Compound	Space group	Functional	Result
LiPdGe	#129	ML-r2SCAN+rVV10, from the Fermi surface	direction-averaged plasma frequency 5.7 eV
YGaSn	#10	ML-r2SCAN meta-GGA	unscreened plasma frequency 2.9 eV
Ni3BAs	#12	ML-r2SCAN+rVV10	unscreened plasma frequency 3.6 eV
Ca24Mg6InGa2Sn3	#99	ML-r2SCAN meta-GGA	unscreened plasma frequency 2.0 eV
La4Pt2In	Pbam	ML-r2SCAN meta-GGA	unscreened plasma frequency 2.3 eV
CdSnSbAs	Cc	ML-r2SCAN meta-GGA	unscreened plasma frequency 0.7 eV
Ti6Nb3Tl2Cu3Pd4	#123	ML-r2SCAN meta-GGA	unscreened plasma frequency 3.2 eV
Sr2Au4InSi3	#115	ML-r2SCAN meta-GGA	unscreened plasma frequency 5.3 eV
YNi6As4	P-6m2	ML-r2SCAN meta-GGA	unscreened plasma frequency 3.2 eV
ScAg2Sn	#156	ML-r2SCAN meta-GGA	unscreened plasma frequency 3.7 eV
Rh5Sb3P	C222	ML-r2SCAN meta-GGA	unscreened plasma frequency 2.7 eV
Ba2Mg3Au2	#12	ML-r2SCAN meta-GGA	unscreened plasma frequency 3.6 eV
ZrZnFePd4Au	#225	ML-r2SCAN meta-GGA	unscreened plasma frequency 3.9 eV
Y2Ni4PdSn3	Cmcm	ML-r2SCAN meta-GGA	unscreened plasma frequency 3.8 eV
Zr3Ti2W	#65	ML-r2SCAN meta-GGA	unscreened plasma frequency 2.9 eV
Hf2VIr3	R-3m	ML-r2SCAN meta-GGA	unscreened plasma frequency 3.7 eV
InIr2S4	#227	ML-r2SCAN+rVV10	unscreened plasma frequency 2.0 eV
MoIr5OsRu3W5	#29	ML-r2SCAN meta-GGA	unscreened plasma frequency 4.8 eV
NiRu3P4	#6	ML-r2SCAN meta-GGA	unscreened plasma frequency 2.8 eV
Sc32Si3As16PS12	#160	ML-r2SCAN+rVV10	unscreened plasma frequency 2.9 eV
Bi2Ni3Te6	R3m	ML-r2SCAN+rVV10	unscreened plasma frequency 2.6 eV
Zr3NbNi12Au2	#12	ML-r2SCAN meta-GGA	unscreened plasma frequency 2.6 eV
Ba14Sr14Zn3Ni6Au3	P-6m2	ML-r2SCAN, from the Fermi surface	direction-averaged plasma frequency 1.4 eV
NaHfTi2N4	R-3m	ML-r2SCAN meta-GGA	unscreened plasma frequency 3.2 eV
Fe8BP2	#12	ML-r2SCAN meta-GGA	unscreened plasma frequency 3.4 eV
SrAl6Rh2Au24	#8	ML-r2SCAN meta-GGA	unscreened plasma frequency 4.0 eV
Ca2V5Ni2Rh4	#12	ML-r2SCAN meta-GGA	unscreened plasma frequency 2.2 eV
SrCa2In3F8	#160	ML-r2SCAN meta-GGA	unscreened plasma frequency 2.0 eV
Au2AlTe2S	#9	ML-r2SCAN meta-GGA	unscreened plasma frequency 2.3 eV
TaZr2N	#194	ML-r2SCAN, from the Fermi surface	direction-averaged plasma frequency 3.8 eV
Y6AgIn	P4/mmm	ML-r2SCAN meta-GGA	unscreened plasma frequency 2.3 eV
Sc30Zn9As6Au5	#11	ML-r2SCAN meta-GGA	unscreened plasma frequency 1.3 eV